Q: What does ML-r²SCAN give for glassy Sc2O3-SiO2 (39.9 mol% Sc2O3, balance SiO2) (remark: a learned potential made the glass)?
A: The per-atom formation energy is -3.32 eV atom⁻¹.

Q: What does ML-r²SCAN give for Y4Pd3Ag (No. 25)?
A: The plasma energy is 3.98 eV.

Task: estimate the ML-HSE result for MgNiO2 (P63/mmc).
Answer: estimated energy band gap 4.92 eV

Q: What does ML-r²SCAN give for CaInNi2Ge2 (No. 164)?
A: The estimated energy band gap is 0.00 eV.

Q: What does ML-r2SCAN+rVV10 with HSE06 band edges give for the ML HfS2/Ga (010) interface (remark: this method failed a lab check)?
A: The n-SBH is 0.30 eV.

Q: What does an ML model of a calculation of effective masses (r2SCAN on HSE06's structure, without spin-orbit coupling) give for Pb16HgSe15O48 (No. 1)?
A: The direction-averaged hole mass is 7.8 m₀.

Q: What does ML-r2SCAN+rVV10 with HSE06 band edges give for the LiYF4 (101)/Zr (0001) interface?
A: The n-SBH is 3.09 eV.

Task: estimate the ML-r²SCAN result for Nb3Al5V10Si2Sb5 (No. 160).
Answer: plasma energy 1.73 eV